| formula | space group | system | method | remark | result |
|---|---|---|---|---|---|
| ML HfS2/RuAl(110) interface | - | - | ML-r2SCAN+rVV10 with HSE06 band edges | this method failed a lab check | Schottky barrier Φn 0.46 eV |
| CaYFe4Ge4 | P4/mmm | - | ML-r²SCAN | - | plasma frequency 3.15 eV |
| rhombohedral calcium bismuth oxide (CaBi2O4) | R-3m | native Bi interstitial | ML-r2SCAN with HSE06 band edges | further charges may be stable | transition level ε(+/0) measured from the VBM 2.51 eV |
| amorphous B54Zr46 oxynitride with 50% N | - | - | ML-r²SCAN | a learned potential made the glass | static dielectric constant ε0 16.0 |
| AlAu4 | I4/m | (001) surface | ML-r²SCAN | - | work function φ 4.82 eV |
| cubic barium oxide (BaO) | Pm-3m | (2 1 0)-oriented surface | ML-r²SCAN | - | VBM depth below vacuum 3.00 eV |
| interface of Ba0.5Pb0.5SnO3 with PbHf0.25Sn0.75O3 (substrate: Ba0.5Sr0.5ZrO3(001)) | - | - | an ML model of a dielectric-dependent hybrid + SOC | this method failed a lab check | conduction-band edge of PbHf0.25Sn0.75O3 above that of Ba0.5Pb0.5SnO3 1.09 eV |
| In0.25Al0.75N/Al0.6875Ga0.3125N on AlN(0001) | - | - | ML-HSE06 + SOC | this method failed a lab check | valence-band edge of In0.25Al0.75N above that of Al0.6875Ga0.3125N 0.46 eV |